The following values are all machine-learning estimates of the named functional's results, rather than calculations or measurements. Some random noise has been added.

The ML-estimated r2SCAN data give the energy of segregation (dopant at the optimal interface site minus dopant in the semiconductor) for an interface between Er5Si3 (Mn5Si3 type) and Si(001) containing a substitutional N atom (remark: an idealized interface) as about -2.8 eV.
The bulk-to-interface segregation energy obtained with ML-estimated r2SCAN for interstitial Pd at the interface of SiGe(110) with an overlayer of Ru (remark: an idealized interface) is -1.8 eV.
Turning to one P atom in place of a host Si atom at the interface of La on Si(001) (remark: an idealized interface), the ML-estimated r2SCAN minimum segregation energy (interface minus semiconductor interior, at the most favourable site) amounts to -1.77 eV.
System: a single Ti interstitial placed at the ScIr-on-Si(110) interface (remark: an idealized interface); functional: ML-estimated r2SCAN; energy of segregation (dopant at the optimal interface site minus dopant in the semiconductor): -1.15 eV.
If ML-estimated r2SCAN is used for the Ni interstitial at the junction of TaPd2 (relaxed from COD 1523675) and Ge(110) (remark: an idealized interface), the resulting segregation energy per atom (most stable interface position minus a position inside the semiconductor) is about -1.8 eV.
System: an extra Au atom between lattice sites at an interface site in the amorphous HfO2/Si(001) stack (remark: an idealized interface; a learned potential made the glass); functional: ML-estimated r2SCAN; dopant segregation energy: -1.1 eV.
What does ML-estimated r2SCAN give for the minimum segregation energy (interface minus semiconductor interior, at the most favourable site) of substitutional Al located at the Ge(001)/Re (hcp) boundary (remark: an idealized interface)? -0.92 eV.
With ML-estimated r2SCAN, the solute segregation energy (energy with the dopant at its preferred interface site less that with it in the semiconductor) for the ZrGe (FeB type)/Ge(110) heterointerface hosting the F_i defect (remark: an idealized interface) is about -1.58 eV.
System: one As atom in place of a host Si atom at the boundary between Si(001) and a film of amorphous Al0.6Si0.4O1.7 (remark: an idealized interface; a learned potential made the glass); functional: ML-estimated r2SCAN; interfacial dopant segregation energy: -0.5 eV.
System: the CaGe/Si(001) heterointerface hosting P occupying one Si site (remark: an idealized interface); functional: ML-estimated r2SCAN; segregation energy (negative when the best interface site is more stable than a site inside the semiconductor): about -1.63 eV.
With ML-estimated r2SCAN, the interface segregation energy (lowest-energy interface site minus semiconductor bulk site) for an extra Cr atom between lattice sites sitting between the YTe film and the Si(111) surface (remark: an idealized interface) is -0.8 eV.
For the interfacial segregation energy of the EuSi2/Ge(110) heterointerface hosting an extra Fe atom between lattice sites (remark: an idealized interface), ML-estimated r2SCAN yields about -4.9 eV.
The segregation energy (best interface site versus semiconductor bulk, negative values favour pile-up) that ML-estimated r2SCAN assigns to a substitutional Sb atom at the boundary between Si(110) and a film of Na (remark: an idealized interface) is -1.4 eV.
